Estimates, from a fitted model

For each compound: ML-estimated elastic stiffness constant C11 [gigapascals]; ML-estimated rigidity [GPa]
CoClF = 90 19
RbHCl2 = 24 6.7
FeO3F = 31 12
NiBrF = 110 20
As0.97S0.03 [R-3m] = 100 27
CsZnCl3 = 25 6.9
Cr3.8Pt0.2 = 320 110
PbMg0.5Nb0.5O3 = 180 59
NaTmSe2 = 90 28
Zn0.185Mn0.555Fe0.18Mg0.08Al2O4 = 270 90
YCoB = 220 56
Co54Mn23Al23 = 260 100
Mn3Al2(GeO4)3 = 290 80
AlFeS3 = 130 28
ZrZn2O4 = 250 62
MgN = 210 77
Fe3.62Au0.38 = 200 66
Cu0.89Au0.11 = 180 50
Pd54Mn23Al23 = 160 43
Mn0.9Gd0.1 = 160 65
Sc2Mg3Si3O12 = 280 80
DyTiV3O11 = 160 39
Fe2Pt = 200 62
Zn0.99Mg0.01F2 = 120 38